Machine-learning estimates, not calculations

- Ga₂AsP(112) (P4̄m2) [zincblende (110)] covered by Y₂MoO₆(010) (C2/c): ML-predicted r2SCAN+rVV10 interfacial work of separation 1.24 J m-2
- Cu₃AsS₄(010) (Pmn2₁) covered by GeSb₂Te₄(0001) (R3̄m): ML-predicted r2SCAN+rVV10 interfacial work of separation 0.32 J m-2
- ScPt(110) (Pm3̄m) covered by IrO₂(101) (P4₂/mnm): ML-predicted r2SCAN+rVV10 interfacial work of separation 4.03 J m-2
- AlAs(110) (F4̄3m) covered by TiAl(001) (P4/mmm): ML-predicted r2SCAN+rVV10 (remark: this method failed a lab check: work of separation) interfacial work of separation 2.85 J m-2
- Cu₃Au(100) (Pm3̄m) covered by Co(111) (Fm3̄m): ML-predicted r2SCAN+rVV10 interfacial work of separation 3.57 J m-2
- Mg₂Ge(111) (Fm3̄m) covered by LaAlO₃(011̄2) (R3̄c): ML-predicted r2SCAN+rVV10 interfacial work of separation 1.18 J m-2
- Y₆WO₁₂(011̄2) (R3̄) covered by Rb₂O(110) (Fm3̄m): ML-predicted r2SCAN+rVV10 interfacial work of separation 1.64 J m-2
- TlI(111) (Cmcm) covered by CuInSe₂(110) (I4̄2d): ML-predicted r2SCAN+rVV10 interfacial work of separation 0.35 J m-2